CuCo2Cr6Se12 (No. 12) by ML-r²SCAN => estimated band gap 0.00 eV
HfV4NbSi4(2 1 1) slab (No. 83) by ML-r²SCAN => work function 4.24 eV
Ba2SrMg2Zn4Pd3 (P-6m2) by ML-r²SCAN => energy of formation -0.43 eV/atom
MgCd2Se3 (No. 12) by ML-r²SCAN => mean lattice thermal conductivity with one isotope of each element at 300 K by the Boltzmann equation in r2SCAN 1.60 W/(m K)
AcIBrF(11-20) slab (No. 160) by ML-r2SCAN+rVV10 => ionization energy 6.30 eV
Ba2Zr6O13(1 0 0) slab (No. 12) by ML-r²SCAN => adsorption energy of N by r2SCAN -0.77 eV
MgSi2B2O8 (No. 2) by ML-r2SCAN+rVV10 => energy of formation -2.84 eV/atom
amorphous Y47Si32Al21 oxide by an ML model of a learned potential => density 3.91 g/cm³
Cs2AgInBr6 (Fm-3m) by ML-r2SCAN+rVV10 => bulk modulus 30.1 GPa
ordered Sn1.5Ge0.5S3 (No. 11) by ML-r2SCAN and r2SCAN+rVV10 => static permittivity 24.4
Ca6PS4(0 1 0) slab (No. 63) by ML-r²SCAN => work function 2.90 eV
bilayer LuBr3 by ML-r2SCAN+rVV10 (remark: this method failed a lab check) => work of separation 0.180 J/m²
ordered Mg0.5Zn0.5O (No. 33) by ML-r²SCAN => electronic permittivity by r2SCAN 3.36
TiAl2/CdS(000-1) by ML-r2SCAN with HSE06 band edges (remark: this method failed a lab check) => electron barrier 0.33 eV
HfV2B(1 3 1) slab (No. 63) by ML-r²SCAN => surface energy 2.69 J/m2
In0.4375Ga0.5625As/In0.625Ga0.375P on GaAs(110) by ML-HSE06 + SOC (remark: this method failed a lab check) => electron barrier from the first layer into the second 0.35 eV
Al3AsS3 (Cm) by ML-HSE06 => estimated band gap 2.34 eV
KLi2VS4 (P1) by ML-r2SCANh (remark: without LO-TO splitting) => top optical phonon 530 cm-1
Ga2Te5 (I4/m) by ML-r2SCAN and r2SCAN+rVV10 => static permittivity 24.4
AgCuAl (No. 189) by ML-PBEsol + SOC => phonon-limited resistivity at 300 K 7.4 μΩ cm
gallium(III) sulfide (No. 9), chromium-for-gallium substitution (Cr_Ga) by ML-r2SCAN with HSE06 band edges (remark: further charges may be stable) => transition level above valence band (+1/0) 0.55 eV
tetragonal CaO2(001)/PdP(110) [F-43m] heterojunction by ML-r2SCAN+rVV10 with HSE06 band edges => valence offset (film less substrate) -0.86 eV
Y3Zr4AlN2 (No. 221) by ML-r²SCAN => plasma frequency 3.27 eV
HfZnF6 (C2/m), (100) surface by ML-r2SCAN+U => surface energy 0.36 J/m2
amorphous Bi40Zr30La30 oxide by ML-r²SCAN (remark: a learned potential made the glass) => static dielectric constant 24.1
Hg2BeTe3 (No. 36), carbon-for-tellurium substitution (C_Te) by ML-HSE06 (remark: further charges may be stable) => transition level above valence band (0/-1) 0.17 eV
cubic Ir(111)/sillenite-type Bi12GeO20(100) interface by ML-r2SCAN+rVV10 (remark: this method failed a lab check) => work of separation 1.32 J/m²
amorphous GeSiSbS (atomic ratio Ge:Si:Sb:S = 35:15:12:38) by ML-r²SCAN (remark: a learned potential made the glass) => static dielectric constant 14.8
amorphous B–Hf–Si–O (22.6 at.% B, 8.9 at.% Hf, 5.6 at.% Si and 62.9 at.% O) by ML-r2SCAN+rVV10 (remark: a learned potential made the glass) => density 3.86 g/cm³
rhombohedral NaBiO3(0001)/hexagonal ZnO(11-20) heterojunction by ML-r2SCAN+rVV10 with HSE06 band edges => valence offset (film less substrate) -1.73 eV
amorphous AlSbTe (atomic ratio Al:Sb:Te = 5:15:80) by ML-r2SCAN+D3 (remark: a learned potential made the glass) => estimated gap without tail states 0.87 eV
YTi5 (No. 15) by ML-r²SCAN => estimated band gap 0.00 eV